Estimated by a model fitted to DFT

ML-estimated r2SCAN+rVV10 predicts that F-43m TmNiSb(110) on P-3m1 MgO2H2(0001) has an ideal work of separation of 0.7 J m-2.
ML-estimated r2SCAN+rVV10 gives Ti2AlC (0001) deposited on LaPt2 (110) an ideal work of separation of 3.93 J m-2.
ML-estimated r2SCAN+rVV10 gives P-3m1 MgI2(0001) on P63/mmc SrCuAs(11-20) an ideal work of separation of 0.29 J m-2.
ML-estimated r2SCAN+rVV10 predicts that P6/mmm VB2(10-11) on P21/c Ca3WO6(10-1) (remark: this method failed a lab check: work of separation) has an ideal work of separation of 1.25 J m-2.
ML-estimated r2SCAN+rVV10 predicts that TaN (10-11) [P-6m2] deposited on Pt3Ge2 (001) has an ideal work of separation of 3.44 J m-2.
ML-estimated r2SCAN+rVV10 predicts that Na (100) deposited on LiC (011) (remark: this method failed a lab check: work of separation) has an ideal work of separation of 0.44 J m-2.
ML-estimated r2SCAN+rVV10 predicts that an Au (001)/β-silicon nitride-type Si3N4 (0001) stack (remark: this method failed its lab check) has an ideal work of separation of 1.08 J m-2.
ML-estimated r2SCAN+rVV10 gives Ta5Si3 (110) deposited on hexagonal CdSe (11-20) (remark: this method failed a lab check: work of separation) an ideal work of separation of 2.18 J m-2.
ML-estimated r2SCAN+rVV10 predicts that Fm-3m PbTe(110) on F-43m AlAs(110) has an ideal work of separation of 0.47 J m-2.
ML-estimated r2SCAN+rVV10 predicts that YPd3 (111) deposited on Ti3AlN (100) has an ideal work of separation of 3.08 J m-2.
ML-estimated r2SCAN+rVV10 gives BaZnO2 (01-12) deposited on BaSnO3 (110) an ideal work of separation of 2.13 J m-2.
ML-estimated r2SCAN+rVV10 gives P42/mnm IrO2(101) on Pmc21 AlInN2(110) [wurtzite (10-10)] (remark: this method failed a lab check: work of separation) an ideal work of separation of 1.7 J m-2.
ML-estimated r2SCAN+rVV10 predicts that CuSe2 (010) deposited on B13C2 (0001) has an ideal work of separation of 1.96 J m-2.
ML-estimated r2SCAN+rVV10 gives HoHg (100) deposited on Cr (100) an ideal work of separation of 2.56 J m-2.
ML-estimated r2SCAN+rVV10 predicts that a Sc (0001)/MoB (112) stack (remark: this method has passed no lab check, and failed one on pairs that react) has an ideal work of separation of 4 J m-2.
ML-estimated r2SCAN+rVV10 gives FeNi (101) deposited on TaRu (110) an ideal work of separation of 4.66 J m-2.
ML-estimated r2SCAN+rVV10 gives LiC (011) deposited on CuRhO2 (11-20) an ideal work of separation of 2.03 J m-2.
ML-estimated r2SCAN+rVV10 predicts that Cmce Ga(001) on P63/mmc Hf(10-10) has an ideal work of separation of 3.09 J m-2.
ML-estimated r2SCAN+rVV10 predicts that Pm-3m Sr3SnO(110) on P63/mmc Ti2AlN(0001) has an ideal work of separation of 1.43 J m-2.
ML-estimated r2SCAN+rVV10 gives Ti2GaN (0001) deposited on Li3Sb (110) (remark: this method failed a lab check: work of separation) an ideal work of separation of 2.17 J m-2.
ML-estimated r2SCAN+rVV10 predicts that NbIr3 (110) deposited on HfRu (100) has an ideal work of separation of 5.72 J m-2.
ML-estimated r2SCAN+rVV10 predicts that Be (10-11) deposited on Ta (110) has an ideal work of separation of 4.27 J m-2.
ML-estimated r2SCAN+rVV10 gives LaMg2 (110) deposited on LaNi2 (100) an ideal work of separation of 2.4 J m-2.
ML-estimated r2SCAN+rVV10 predicts that Pm-3m TbMg(111) on P63/mmc Er(10-10) has an ideal work of separation of 2.05 J m-2.